Approximate values from a learned model for materials that may not exist (not calculations)

Within ML-r2SCAN meta-GGA, LaMg2Ge6Au3O8 (space group Cmc21) is found to have a predicted energy band gap of 0.03 eV.

The (101) surface of PH3 (space group Pnma) was studied in ML-r²SCAN+rVV10, where its valence band maximum below the vacuum level equals 6.40 eV.

Within ML-r2SCAN meta-GGA, SnGa₂MgO₆ (space group Pna2₁) (remark: without LO-TO splitting) is found to have a highest-frequency Γ mode without LO–TO splitting of 773 cm⁻¹.

MoSc/amorphous HfO₂ was studied in ML-r2SCAN meta-GGA (remark: a learned potential made the glass), where its W_sep (unrelaxed) equals 3.78 J/m2.

Be₂MgCaH₈ (space group P3̄) was studied in ML-HSE06 hybrid DFT, where its predicted energy band gap equals 5.21 eV.

amorphous (SiO₂)₀.₇₄(TiO₂)₀.₂₆ was studied in ML-r²SCAN with HSE06's shift (remark: a learned potential made the glass; this method failed a lab check), where its predicted optical band gap (Tauc) equals 4.90 eV.

largely disordered Ni3Ti on amorphous ZrO2 with 7 O/nm² between them was studied in ML-r2SCAN meta-GGA (remark: a learned potential made the glass; this method failed a lab check), where its effective gate work function φ_m,eff equals 4.19 eV.

AlAsP (P fraction 0.0625)/GaAs (substrate: InSb(110)) was studied in ML-HSE06+SOC (remark: this method failed a lab check), where its VBO (AlAs₀.₉₃₇₅P₀.₀₆₂₅ relative to GaAs) equals -0.47 eV.

Within ML-r2SCAN meta-GGA, the W₄ZrB₅ (011) surface (space group Cmcm) is found to have a work function Φ of 4.46 eV.

Within ML-r2SCAN meta-GGA, the Pd(In) alloy at 650 K is found to have a grain boundary segregation free energy of -0.10 eV.

Within ML-r2SCAN meta-GGA, BiPtCuSc (space group Pm) is found to have a Drude plasma energy ħΩ_p of 3.89 eV.

Within ML-r²SCAN+U+rVV10, CaTl₃Cl₅ (space group I4/mcm) is found to have an electron band mass of 0.74 m_e.

Within ML-r2SCAN meta-GGA, the Ge₃Zn₈ (010) surface (space group Immm) is found to have a work function Φ of 4.50 eV.

Within ML-r²SCAN+rVV10, the (100) surface of Sc2Ge2O7 (space group P21/m) is found to have a valence band maximum below the vacuum level of 7.96 eV.

Within an ML model of a learned potential, amorphous As59Ta41 oxide is found to have a mass density of 4.94 g/cc.

Within ML-r2SCAN meta-GGA, amorphous (ZnO)₀.₃₇₂(SnO₂)₀.₃₇₂(Ga₂O₃)₀.₁₆₃(SiO₂)₀.₀₉₃ (remark: a learned potential made the glass) is found to have a total dielectric constant (electronic + ionic) of 12.7.